Surrogate-model predictions

cubic indium oxide, substitutional Na on the In site neighboring an interstitial Cl atom (Na_In–Cl_i) / estimated HSE06 hybrid DFT / Eb (positive if bound) for (Na_In–Cl_i) (q = +1) from Na_In (q = 0) + Cl_i (q = +1): 1.07 eV
α-alumina (R-3c, no. 167), interstitial K atom neighboring an interstitial Ni atom (K_i–Ni_i) / ML-estimated HSE06 hybrid DFT / Eb (positive if bound) for neutral pair from neutral constituents: 1.2 eV
4H-SiC (P63mc), B on C's site next to interstitial F / ML-estimated HSE06 hybrid DFT / Eb (positive if bound) for (B_C–F_i) (q = -2) from B_C (q = -1) + F_i (q = -1): -0.35 eV
HZO (HfZrO4) (Pc, no. 7), substitutional Ta on the Hf site neighboring substitutional Ti on the Zr site (Ta_Hf–Ti_Zr), alloy in an ordered configuration / estimated HSE06 hybrid DFT / Eb (positive if bound) for EF at midgap: 0.15 eV